These calculated values have been blurred a little, so none is exact.

The energy change on moving the impurity from the main interface site to the Si site in the first atomic layer of Si0.75Ge0.25 for substitutional Sn on Ge or Si sites at the Si0.75Ge0.25/Si(110) interface (1.19×10¹⁴ per cm²) (remark: the alloy is an ordered stand-in), according to approximate DFT (r2SCAN), is about 0.0 eV.
In this work, the energy at the Ga site in bulk Al0.5Ga0.5As relative to the main interface site for substitutional Fe on the Al or Ga site at the Al0.5Ga0.5As/GaAs(001) heterointerface (1.56×10¹⁴ per cm²) at the approximate hybrid DFT (HSE06) level is 0.02 eV.
When the Al0.25Ga0.75As/GaAs(001) heterojunction with an interfacial Te_As defect (1.56×10¹⁴ per cm²) is treated with approximate hybrid DFT (HSE06), the E(As site, 2nd GaAs atomic layer) − E(main interface site) is about 0.00 eV.
Our approximate DFT (r2SCAN) estimate of the E(Ge site, 3rd atomic layer of Ge) − E(main interface site) for Se in place of Ge or Si at the interface of Si0.5Ge0.5 on Ge(001) (1.55×10¹⁴ per cm²) (remark: the alloy is an ordered stand-in) is about 0.2 eV.
For a system consisting of substitutional Mg on the Ga or In site at the In0.25Ga0.75N/GaN(0001) heterointerface (2.85×10¹⁴ per cm²), the approximate hybrid DFT (HSE06) energy at the In site in bulk In0.25Ga0.75N relative to the main interface site is 0.1 eV.
In the approximate DFT (r2SCAN) description of Zn in place of Ge or Si at the interface of Si0.75Ge0.25 on Si(001) (1.69×10¹⁴ per cm²) (remark: the alloy is an ordered stand-in), the energy change on moving the impurity from the main interface site to the Si site in the first atomic layer of Si0.75Ge0.25 is 0.1 eV.
Here the energy on the substitutional site in the first atomic layer of Ge relative to the main interface site for carbon occupying the germanium site at the interface of GaAs grown on (110)-oriented germanium (1.46×10¹⁴ per cm²) is given by approximate DFT (r2SCAN) as -0.04 eV.
